ML estimates for known or invented materials (not calculations).

## Cu2AlFe3P6O24 in P1
ML-r²SCAN+U results
states at the Fermi level: 0.136 per eV per atom

## Ba8Si in I4/mmm
ML-DFT (r2SCAN) results
states at the Fermi level: 0.80 per eV per atom

## Rh2Sr3Sb in R-3c
ML-DFT (r2SCAN) results
states at the Fermi level: 0.580 per eV per atom

## MgCeSb2 in I-42m
ML-DFT (r2SCAN) results
states at the Fermi level: 0.391 per eV per atom

## InCaGe in C2/m
ML-DFT (r2SCAN) results
states at the Fermi level: 0.262 per eV per atom

## Co3BeY6La4 in P312
ML-DFT (r2SCAN) results
states at the Fermi level: 0.94 per eV per atom

## Nb9Mg2Y13Ge3 in P6_3/mmc
ML-DFT (r2SCAN) results
states at the Fermi level: 0.79 per eV per atom

## Nb5VTi6 in Cmmm
ML-DFT (r2SCAN) results
states at the Fermi level: 1.25 per eV per atom

## Sr8Mn3RuO16 in I4/mmm
ML-r²SCAN+U results
states at the Fermi level: 0.076 per eV per atom

## C3Zn5 in Cmmm
ML-DFT (r2SCAN) results
states at the Fermi level: 0.170 per eV per atom

## Sn4Re5Ga5Al10Sc15Ge6 in P-6m2
ML-DFT (r2SCAN) results
states at the Fermi level: 0.359 per eV per atom

## Pt6Al7Ca3Sr6 in R-3m
ML-DFT (r2SCAN) results
states at the Fermi level: 0.500 per eV per atom